Estimated by a model fitted to DFT

- Pm-3m PrCd(110) on Fd-3m ZrMo2(110): surrogate r2SCAN+rVV10 work per unit area to separate the interface into two free surfaces 3.09 J/m2
- Pm-3m ScF3(100) grown on Pm-3m SrTiO3(100): surrogate r2SCAN+rVV10 work per unit area to separate the interface into two free surfaces 0.64 J/m2
- P6_3/mmc Nb2AlC(0001) grown on Pm-3n Nb3Pt(110): surrogate r2SCAN+rVV10 work per unit area to separate the interface into two free surfaces 5.08 J/m2
- Cmcm LaRh(001) grown on P6_3/mmc V2AlC(0001): surrogate r2SCAN+rVV10 work per unit area to separate the interface into two free surfaces 3.05 J/m2
- C2/m Ni3Sn4(001) grown on I4/mcm Ta2Ni(101): surrogate r2SCAN+rVV10 work per unit area to separate the interface into two free surfaces 3.56 J/m2
- P2_12_12_1 BeO2H2(001) grown on R-3m YOF(0001): surrogate r2SCAN+rVV10 work per unit area to separate the interface into two free surfaces 0.64 J/m2
- P63mc MoN(10-10) on Pnma PtSi(100): surrogate r2SCAN+rVV10 work per unit area to separate the interface into two free surfaces 2.83 J/m2
- Im-3m Fe(110) grown on P6_3/mmc LaSeF(10-14): surrogate r2SCAN+rVV10 (remark: this method failed a lab check: work of separation) work per unit area to separate the interface into two free surfaces 1.6 J/m2